Estimated by a model fitted to DFT

{"formula": "zinc-blende GaAs", "sg": "F-43m", "case": "missing As atom next to a K interstitial", "xc": "estimated HSE06", "remark": "shallow levels aren't counted", "thermodynamic 0/-2 level above the valence band [eV]": 1.27}
{"formula": "zircon-type HfSiO4", "case": "B_Hf-Co_i complex", "xc": "ML-HSE06", "remark": "shallow levels aren't counted", "transition level above valence band (-3/-4) [eV]": 7.04}
{"formula": "cubic GaP", "case": "Br at a P site paired with Sn in place of one Ga atom", "xc": "estimated HSE06", "pair binding energy for a Fermi level at the conduction band's bottom [eV]": 0.46}
{"formula": "monoclinic ZrO2", "sg": "P21/c", "case": "complex of Ba substituting for Zr and a single Nb atom replacing Zr at nearest-neighbour separation", "xc": "ML-predicted HSE06", "binding energy at E_F = the host's own trapped hole's level [eV]": 0}
{"formula": "2H-AlN", "case": "1NN complex of a single H interstitial with C on the Al sublattice", "xc": "ML-estimated HSE06", "neutral complex dissociation energy [eV]": 4.66}
{"formula": "corundum (Al2O3)", "case": "substitutional B on the Al sublattice next to substitutional Ge on the Al sublattice", "xc": "surrogate HSE06", "binding energy in the neutral charge state [eV]": 0.49}
{"formula": "bulk hexagonal BN", "case": "interstitial H and substitutional Ag on the B site on neighbouring sites", "xc": "ML-predicted HSE06", "binding energy when E_F lies at mid-gap [eV]": 4.49}
{"formula": "argutite (GeO2)", "case": "La_Ge substitutional defect immediately neighbouring Sb substituting for Ge", "xc": "surrogate HSE06", "pair binding energy at total charge 0 [eV]": 0.41}
{"formula": "monoclinic HfO2", "case": "Si in place of one Hf atom beside P on the O site", "xc": "surrogate HSE06", "binding energy (positive if they attract) (P_O(+5) + Si_Hf(0) → P_O–Si_Hf(+5)) [eV]": 3.09}
{"formula": "SrTiO3", "case": "vacancy-mediated Cl_O (V_O partner) in the +1 charge state, tetragonal", "xc": "ML-r2SCAN", "migration barrier [eV]": 1.94}
{"formula": "4H-SiC", "case": "N_C-Be_i complex", "xc": "estimated HSE06", "remark": "shallow levels aren't counted", "location of ε(+3/+1) above the valence band edge [eV]": 1.23}
{"formula": "diamond cubic Si", "sg": "Fd-3m", "case": "platinum on a lattice site complexed with vanadium in an interstitial position", "xc": "ML-predicted DFT-HSE06", "binding energy (energy cost of separating the pair) for Pt_{Si}⁰ + vanadium_{i}²⁺ → (Pt_{Si}–vanadium_{i})²⁺ [eV]": 0.85}
{"formula": "diamond", "case": "complex of one Ga atom in place of a host C atom and a single In atom replacing C at nearest-neighbour separation", "xc": "ML-HSE06", "binding energy for E_F pinned at the valence band's top [eV]": 4.12}
{"formula": "bixbyite Sc2O3", "case": "I substituting O and migrating via a O vacancy with charge -1", "xc": "estimated r2SCAN", "energy barrier for diffusion (excluding formation) [eV]": 3.45}
{"formula": "monoclinic Ga2O3", "case": "O_Ga-W_Ga complex", "xc": "ML-estimated HSE06", "remark": "shallow levels aren't counted", "transition level above valence band (-1/-2) [eV]": 4.04}
{"formula": "orthorhombic Si2N2O", "case": "Te_O-Cl_i pair", "xc": "estimated HSE06", "remark": "shallow levels aren't counted", "+3/+2 level, VBM-referenced [eV]": 0.08}